Estimated by a model fitted to DFT

Crystal	Functional	Remark	Result
film of LaRh2(100) (Fd-3m) on gallium arsenide (110) (F-43m)	ML-predicted r2SCAN+rVV10	this method failed a lab check: work of separation	interface separation energy 2.1 J m-2
film of nickel diantimonide (010) (Pnnm) on zirconium monosilicide (010) (Cmcm)	ML-predicted r2SCAN+rVV10	-	interface separation energy 1.25 J m-2
film of barium aluminate (0001) (P6_322) on lead metaantimonate (11-20) (P-31m)	ML-predicted r2SCAN+rVV10	-	interface separation energy 1.95 J m-2
chromium(110)/lanthanum oxyorthosilicate (−101) interface	ML-predicted r2SCAN+rVV10	this method failed a lab check: a work of adhesion's change between two substrates	work of interfacial separation per unit area 1.46 J m-2
film of lanthanum tantalate (001) (P2_1/c) on rubidium sulfide (110) (Fm-3m)	ML-predicted r2SCAN+rVV10	-	interface separation energy 1.03 J m-2
Ibam SiS2(100) on P63/mmc MoS2(0001)	ML-predicted r2SCAN+rVV10	-	interface separation energy 0.16 J m-2
film of rhodium(100) (Fm-3m) on Bi2Te2Se(0001) (R-3m)	ML-predicted r2SCAN+rVV10	this method failed a lab check: work of separation	interface separation energy 1.71 J m-2
film of rhenium(10-10) (P6_3/mmc) on tin selenide (100) (Pnma)	ML-predicted r2SCAN+rVV10	this method failed a lab check: work of separation	interface separation energy 1.95 J m-2
film of Ta2Se3(10-1) (P2_1/m) on copper(I) bromide (110) (F-43m)	ML-predicted r2SCAN+rVV10	this method failed a lab check: work of separation	interface separation energy 0.29 J m-2
F-43m TbNiSb(110) on R-3m KNdTe2(10-14)	ML-predicted r2SCAN+rVV10	-	interface separation energy 0.89 J m-2
film of PtCoO2(0001) (R-3m) on niobium-tin(111) (Pm-3n)	ML-predicted r2SCAN+rVV10	-	interface separation energy 5.86 J m-2
film of diiridium phosphide (100) (Fm-3m) on barium molybdate (001) (I4_1/a)	ML-predicted r2SCAN+rVV10	this method failed a lab check: work of separation	interface separation energy 1.08 J m-2